rhombohedral yttrium oxide chloride | ML-r²SCAN+rVV10 | electron mass (in the ab plane) 1.1 m_e
Cd2GeI6 in P-31m | ML-r²SCAN+rVV10 | electron mass (in the ab plane) 0.5 m_e
rhombohedral CdPuF6 in No. 166 | ML-r²SCAN+U | electron mass (in the ab plane) 22 m_e
rhombohedral Li3Y3TiS8 in No. 166 | ML-r2SCAN | electron mass (in the ab plane) 1.2 m_e